Estimated by a model fitted to DFT

{"compound": "LaYO3(100) grown on La2O2S(0001)", "method": "ML-r2SCAN+rVV10", "work of separation [J/m²]": 1.56}
{"compound": "P63mc CdSe(11-20) on I41/a SrMoO4(112)", "method": "ML-r2SCAN+rVV10", "work of separation [J/m²]": 0.51}
{"compound": "ferroelectric orthorhombic HfO2(100) grown on Ca3VN3(100)", "method": "ML-r2SCAN+rVV10", "work of separation [J/m²]": 1.47}
{"compound": "CrB4(001) grown on CsAu(110)", "method": "ML-r2SCAN+rVV10", "remark": "this method failed a lab check: work of separation", "work of separation [J/m²]": 1.24}
{"compound": "CoSi(100) grown on Cr(110)", "method": "ML-r2SCAN+rVV10", "work of separation [J/m²]": 4.05}
{"compound": "MnPt(001) grown on hexagonal CuAlO2(10-10)", "method": "ML-r2SCAN+rVV10", "remark": "this method failed a lab check: work of separation", "work of separation [J/m²]": 1.86}
{"compound": "Pm-3m FeCo(110) on P63/mmc Hf(10-11)", "method": "ML-r2SCAN+rVV10", "work of separation [J/m²]": 4.53}
{"compound": "P63mc ZnO(11-20) on Pnnm FeAs2(010)", "method": "ML-r2SCAN+rVV10", "work of separation [J/m²]": 1.08}
{"compound": "Nb3Si2(100) grown on HoTl(100)", "method": "ML-r2SCAN+rVV10", "work of separation [J/m²]": 3.41}
{"compound": "Hf3Al3C5(0001) grown on PdTe2(0001)", "method": "ML-r2SCAN+rVV10", "work of separation [J/m²]": 1.86}
{"compound": "Hf(0001) grown on trigonal SiO2(01-11)", "method": "ML-r2SCAN+rVV10", "remark": "this method failed a lab check: work of separation", "work of separation [J/m²]": 2.73}
{"compound": "TiRe(111) grown on CoPt(001)", "method": "ML-r2SCAN+rVV10", "work of separation [J/m²]": 4.9}
{"compound": "Nb2Se3(10-1) grown on Ni2In3(01-11)", "method": "ML-r2SCAN+rVV10", "work of separation [J/m²]": 0.85}
{"compound": "I4/mcm Ta2Ni(101) on P-3m1 TiSe2(0001)", "method": "ML-r2SCAN+rVV10", "work of separation [J/m²]": 2.28}
{"compound": "fcc Co(100) grown on monoclinic HfZrO4(001) [ferroelectric hafnia (100)]", "method": "ML-r2SCAN+rVV10", "remark": "this method failed a lab check: work of separation", "work of separation [J/m²]": 1.89}
{"compound": "bcc W(100) grown on Zr3Te(100)", "method": "ML-r2SCAN+rVV10", "work of separation [J/m²]": 4.13}
{"compound": "TbTe(100) grown on AgAlSe2(101)", "method": "ML-r2SCAN+rVV10", "remark": "this method failed a lab check: work of separation", "work of separation [J/m²]": 0.86}
{"compound": "Nb3Te(110) grown on MgI2(01-11)", "method": "ML-r2SCAN+rVV10", "remark": "this method failed a lab check: work of separation", "work of separation [J/m²]": 1.33}
{"compound": "YAlO3(110) grown on SrGeTeO6(11-20)", "method": "ML-r2SCAN+rVV10", "work of separation [J/m²]": 2.67}
{"compound": "AgBr(100) grown on Na3P(0001)", "method": "ML-r2SCAN+rVV10", "work of separation [J/m²]": 1.14}
{"compound": "PtSi(100) grown on Pt2Si(112)", "method": "ML-r2SCAN+rVV10", "work of separation [J/m²]": 2.79}
{"compound": "TiB2(0001) grown on Al(111)", "method": "ML-r2SCAN+rVV10", "work of separation [J/m²]": 4.08}
{"compound": "P63/mmc Mg(10-11) on P213 CoSi(100)", "method": "ML-r2SCAN+rVV10", "work of separation [J/m²]": 2.36}
{"compound": "ZrW2(100) grown on Nb3Sn(110)", "method": "ML-r2SCAN+rVV10", "work of separation [J/m²]": 5.78}
{"compound": "AlSb(110) grown on Na3OCl(100)", "method": "ML-r2SCAN+rVV10", "work of separation [J/m²]": 1.27}
{"compound": "P42/mnm GeO2(100) on Pnma NaMgF3(010)", "method": "ML-r2SCAN+rVV10", "work of separation [J/m²]": 0.39}
{"compound": "LaH2(111) grown on ScAl3C3(0001)", "method": "ML-r2SCAN+rVV10", "remark": "this method failed a lab check: work of separation", "work of separation [J/m²]": 1.46}
{"compound": "ScCl3(0001) grown on CaTe(100)", "method": "ML-r2SCAN+rVV10", "work of separation [J/m²]": 0.19}
{"compound": "LaMg(100) grown on BaGeO3(001)", "method": "ML-r2SCAN+rVV10", "remark": "this method failed a lab check: work of separation", "work of separation [J/m²]": 0.82}
{"compound": "Ce(001)/4H-structured SiC(11−20) interface", "method": "ML-r2SCAN+rVV10", "remark": "this method failed its lab check", "work of separation [J/m²]": 3.23}
{"compound": "R-3m AgScO2(01-12) on Pm-3m KMgF3(100)", "method": "ML-r2SCAN+rVV10", "work of separation [J/m²]": 0.72}
{"compound": "TiAlN2(001) [rock salt (100)] grown on monoclinic ZrO2(110)", "method": "ML-r2SCAN+rVV10", "remark": "this method failed a lab check: work of separation", "work of separation [J/m²]": 2.04}